Compound & Method & Remark & Formation energy per atom [eV/atom] \\
\hline
a-As–Sb–Se (21 at.% As, 12 at.% Sb and 67 at.% Se) & ML-r²SCAN+D3 & a learned potential made the glass & -0.04 \\
a-Ge–Sb–Se (14 at.% Ge, 30 at.% Sb and 56 at.% Se) & ML-r²SCAN+D3 & a learned potential made the glass & -0.15 \\
a-Ga–Ge–Te–Se (17 at.% Ga, 13 at.% Ge, 56 at.% Te and 14 at.% Se) & ML-r²SCAN+D3 & a learned potential made the glass & -0.14 \\
a-Ge–Si–As–Se (5 at.% Ge, 4 at.% Si, 2 at.% As and 89 at.% Se) & ML-r²SCAN+D3 & a learned potential made the glass & -0.02 \\
a-Sr0.65Si0.22Al0.13Ox & ML-r²SCAN & a learned potential made the glass & -3.16 \\
amorphous Si74Ti26 oxide & ML-r²SCAN & a learned potential made the glass & -2.94 \\
amorphous Si44Y23Mg22Ti11 oxide & ML-r²SCAN & a learned potential made the glass & -3.18 \\
amorphous Sb29Si19Se29Te23 & ML-r²SCAN+D3 & a learned potential made the glass & -0.11 \\
amorphous Si22As8Te48Se22 & ML-r²SCAN+D3 & a learned potential made the glass & -0.07 \\
a-Si–As–Te–Se–S (6 at.% Si, 29 at.% As, 7 at.% Te, 49 at.% Se and 9 at.% S) & ML-r²SCAN+D3 & a learned potential made the glass & -0.09 \\
a-Sc0.49Si0.43Al0.08Ox & ML-r²SCAN & a learned potential made the glass & -3.28 \\
a-Si0.5Y0.41Mg0.09Ox & ML-r²SCAN & a learned potential made the glass & -3.30 \\
amorphous Au54Sc24As22 oxide & ML-r²SCAN & a learned potential made the glass & -1.87 \\
a-Sb–Se (8 at.% Sb and 92 at.% Se) & ML-r²SCAN+D3 & a learned potential made the glass & 0.07 \\
a-Si–As–Sb–Te (10 at.% Si, 31 at.% As, 33 at.% Sb and 26 at.% Te) & ML-r²SCAN+D3 & a learned potential made the glass & 0.06 \\
amorphous Ga10Se77Te13 & ML-r²SCAN+D3 & a learned potential made the glass & -0.06 \\